{"compound": "tetragonal SrAu₂In₂", "space_group": "P4/nmm", "method": "ML-r2SCAN", "root-mean-square Fermi velocity [×10⁵ m/s]": 7.62}
{"compound": "monoclinic RaLaURuO₆", "space_group": "P2/m", "method": "ML-r²SCAN+U shifted to the HSE06 gap", "direct absorption onset at α = 1 μm⁻¹ [eV]": 2.10}
{"compound": "tetragonal Ti₂ZnFeRhAl", "space_group": "P4/nmm", "method": "ML-r2SCAN", "lowest energy among non-FM spin configurations, referenced to FM [meV per magnetic atom]": -6}
{"compound": "NdTa3O9", "space_group": "Pnma", "system": "at 300 K", "method": "ML-r2SCAN", "LTC along the c-axis [W/mK]": 3.7}
{"compound": "monoclinic CuZnTa₂O₇", "space_group": "Pc", "method": "ML-r²SCAN+U shifted to the HSE06 gap", "direct contribution to the absorption coefficient at 589 nm [per μm]": 0.0}
{"compound": "cubic Y₂Rh", "space_group": "Fm3̄m", "method": "ML-r2SCAN", "elastic constant C44 [GPa]": 12.5}
{"compound": "Cd4ZnTe5", "space_group": "I-4", "system": "(132) surface, from the bulk band edges", "method": "ML-r²SCAN+rVV10", "CBM depth below vacuum [eV]": 4.22}
{"compound": "In5Ga3", "space_group": "I4/mcm", "method": "ML-r2SCAN", "total solar absorptance of an opaque surface [%]": 12.6}
{"compound": "triclinic MgBiO(PO₄)", "space_group": "P1̄", "method": "ML-r2SCAN", "electronic polarizability volume [Å³ per formula unit]": 11.2}
{"compound": "tetragonal Y₄NbIr₅", "space_group": "P4/mmm", "method": "ML-r2SCAN", "hyperbolic window width [eV]": 0.000}
{"compound": "tetragonal V₄Ru₅In", "space_group": "P4/mmm", "method": "ML-r2SCAN", "resistivity–mean free path product (ρλ) [×10⁻¹⁶ Ω m²]": 13.6}
{"compound": "tetragonal YV₃Cr₃Mo₂N", "space_group": "I4mm", "method": "ML-r2SCAN", "elastic constant C66 [GPa]": 81.9}
{"compound": "rhombohedral Na₃TlF₆", "space_group": "R3̄", "method": "ML-r2SCAN", "density-of-states mass md* for holes [m0]": 24.9}
{"compound": "cubic RaHfS₃", "space_group": "Pm3̄m", "method": "ML-r²SCAN+rVV10", "cohesive energy [eV atom⁻¹]": 5.71}
{"compound": "La2Al9BiTe18", "space_group": "P1", "method": "ML-r²SCAN+rVV10", "longitudinal sound velocity [km/s]": 2.95}
{"compound": "monoclinic Li₂BeSiS₄", "space_group": "Pc", "system": "at 300 K", "method": "ML-r2SCAN", "heat capacity at constant volume (Cv) [MJ/(m³ K)]": 1.87}